a-ZrO2 with a CrSc overlayer; ML-r2SCAN (remark: a learned potential made the glass); unrelaxed work of adhesion 4.48 J m⁻²
crystalline HfZrN2 on amorphous ZrO2; ML-r2SCAN (remark: a learned potential made the glass); unrelaxed work of adhesion 2.41 J m⁻²
a-ZrO2 with a largely disordered Zr3Os overlayer, with 7 interfacial O atoms per nm²; ML-r2SCAN (remark: a learned potential made the glass); unrelaxed work of adhesion 3.61 J m⁻²
crystalline ScTaN2 on amorphous HfO2; ML-r2SCAN (remark: a learned potential made the glass); unrelaxed work of adhesion 2.25 J m⁻²
a-HfO2 with a crystalline Mo3NbN4 overlayer; ML-r2SCAN (remark: a learned potential made the glass); unrelaxed work of adhesion 2.17 J m⁻²
largely disordered Tl3Mg on amorphous ZrO2 with 2 O/nm² between them; ML-r2SCAN (remark: a learned potential made the glass); unrelaxed work of adhesion 2.19 J m⁻²
a-Al2O3 with a TiPt overlayer; ML-r2SCAN (remark: a learned potential made the glass); unrelaxed work of adhesion 2.74 J m⁻²
GaAu on amorphous HfO2; ML-r2SCAN (remark: a learned potential made the glass); unrelaxed work of adhesion 1.02 J m⁻²
a-HfSiO4 with a crystalline Al3Tc overlayer, with 2 interfacial O atoms per nm²; ML-r2SCAN (remark: a learned potential made the glass); unrelaxed work of adhesion 1.52 J m⁻²
a-HfO2 with a crystalline Ta3W overlayer, with 4.5 interfacial O atoms per nm²; ML-r2SCAN (remark: a learned potential made the glass); unrelaxed work of adhesion 3.34 J m⁻²
a-HfO2 with a crystalline W3MoN4 overlayer, with 4.5 interfacial O atoms per nm²; ML-r2SCAN (remark: a learned potential made the glass); unrelaxed work of adhesion 4.08 J m⁻²
CoTi on amorphous HfSiO4; ML-r2SCAN (remark: a learned potential made the glass); unrelaxed work of adhesion 2.33 J m⁻²